Q: What does ML-DFT-r2SCAN give for the Cl–Br antisite pair in Li₇IBrCl₅ (P6₃) (charge: 0)?
A: The antisite pair formation energy (nearby sites) is -0.21 eV.

Task: estimate the ML-DFT-r2SCAN result for scandium(III) fluoride (Fd-3m).
Answer: predicted band gap E_g 7.30 eV

Task: estimate the ML-DFT-r2SCAN result for the (010) surface of ScTi2Mn (C2/m).
Answer: specific surface energy 1.65 J/m²

Q: What does ML-DD-RSH-CAM give for an O dopant on a N site (ON) in cubic antiperovskite Ba₃BiN (remark: further charges may be stable)?
A: The donor level (+/0) above E_v is 0.80 eV.

Q: What does ML-HSE06+SOC give for the gallium nitride/Mg₀.₃₇₅Cd₀.₁₂₅Zn₀.₅O interface, pseudomorphic on Cd₀.₂₅Zn₀.₇₅O(0001) (remark: this method failed a lab check)?
A: The barrier height for holes going from GaN to Mg₀.₃₇₅Cd₀.₁₂₅Zn₀.₅O is 0.37 eV.

Task: estimate the ML-DFT-r2SCAN result for TiIn₅Sn₄Bi₃ (R3).
Answer: plasma energy 3.21 eV

Task: estimate the ML-r2SCAN with HSE06 band edges result for a N dopant on an O site (NO) in ZrGe₂O₆ (C2/c) (in the growth limit that most favours this defect) (remark: further charges may be stable).
Answer: defect formation energy at mid-gap 2.61 eV

Q: What does ML-r2SCAN+rVV10 give for CuZn(110) on Hf-ended SrHfO3(010) (orthorhombic perovskite structure) (remark: this method failed a lab check)?
A: The ideal work of separation (W_sep) is 1.03 J/m².

Q: What does ML-r2SCAN+rVV10 give for Pa₂SnSbTe₄ (P2/m)?
A: The bulk modulus K is 53 GPa.

Q: What does ML-r2SCAN+rVV10 give for scandium diboride (10-11) (P6/mmm) grown on MgSe₂(100) (Pa-3) (remark: this method failed a lab check)?
A: The separation work is 1.95 J/m².

Q: What does ML-r2SCAN+rVV10 give for aluminum(001) on a B-terminated titanium diboride (0001) substrate (remark: this method failed a lab check)?
A: The ideal work of separation (W_sep) is 3.62 J/m².

Q: What does ML-DFT-HSE06 give for Sc₂W₂UO₁₂ (P2₁2₁2₁) (remark: without LO-TO splitting)?
A: The highest phonon wavenumber at q = 0 (without LO–TO splitting) is 1005 cm-1.

Task: estimate the ML-DFT-r2SCAN result for the (1 0 -2) facet of Bi₅Se₄ (P2₁/c).
Answer: specific surface energy 0.19 J/m²

Task: estimate the ML-DFT-r2SCAN result for Ca₂ZnSe₂F₂ (P-4m2).
Answer: static k value 13.1

Q: What does ML-r2SCAN+rVV10 give for the (1 0 0) facet of Y₃Te₂ (C2/m)?
A: The specific surface energy is 0.80 J/m².

Q: What does ML-DFT-HSE06 give for Cs₃CuSn₄ (Pmmn)?
A: The high-frequency relative permittivity is 8.4.

Task: estimate the ML-DFT (LDA) result for the (1 1 2) facet of SmFe₂Si₂ (I4/mmm).
Answer: WF 4.38 eV

Q: What does ML-DFT-HSE06 give for YGaTe₃ (Ama2)?
A: The E_f is -1.04 eV atom⁻¹.

Task: estimate the ML-HSE06+SOC result for the In₀.₀₆₂₅Ga₀.₉₃₇₅As₀.₆₂₅Sb₀.₃₇₅/In₀.₃₇₅Ga₀.₆₂₅As₀.₁₂₅P₀.₈₇₅ interface, pseudomorphic on GaAs(001) (remark: this method failed a lab check).
Answer: barrier height for holes going from In₀.₀₆₂₅Ga₀.₉₃₇₅As₀.₆₂₅Sb₀.₃₇₅ to In₀.₃₇₅Ga₀.₆₂₅As₀.₁₂₅P₀.₈₇₅ 0.94 eV

Q: What does ML-r2SCAN with HSE06 band edges give for an O vacancy (VO) in C₂₆H₃₂Cd₂N₆O₁₂ (P-1) (in the growth limit that most favours this defect) (remark: further charges may be stable)?
A: The defect formation energy at mid-gap is 1.60 eV.

Task: estimate the ML model of a dielectric-dependent hybrid+SOC result for the β-In₀.₅Ga₁.₅O₃/β-AlGaO₃ interface, pseudomorphic on β-Ga₂O₃(010) (remark: this method failed a lab check).
Answer: barrier height for electrons going from β-In₀.₅Ga₁.₅O₃ to β-AlGaO₃ 1.59 eV

Q: What does ML-DFT-PBEsol give for LuV₃Be₄Ge₄ (P-6m2)?
A: The E_f is -0.35 eV atom⁻¹.

Task: estimate the ML-DFT-HSE06 result for non-crystalline Si₁₆.₁La₁₄.₉Sc₉.₃O₄₁.₈N₁₇.₉ (remark: a learned potential made the glass).
Answer: predicted band gap including tail states 4.08 eV

Q: What does ML-r2SCAN+rVV10 give for Cd and H on each other's sites in C24H16Cd2N14O6 (P-1) (charge: 0)?
A: The antisite pair formation energy (nearby sites) is 1.91 eV.